Machine-learning estimates, not calculations

formula  functional  remark  work of separation [J m-2]
TaO2 (100) [P42/mnm] grown on BaMg2P2 (0001) [P-3m1]  ML-estimated r²SCAN+rVV10  this method failed a lab check: work of separation  0.8
Fd-3m TiW(110) [bcc (110)] on Fm-3m PrH2(110)  ML-estimated r²SCAN+rVV10  -  2.2
Ru (0001) [P63/mmc] grown on ZrRu (110) [Pm-3m]  ML-estimated r²SCAN+rVV10  -  4.7
MoO2 (100) [P42/mnm] grown on Ca3VN3 (010) [Cmcm]  ML-estimated r²SCAN+rVV10  this method failed a lab check: work of separation  1.5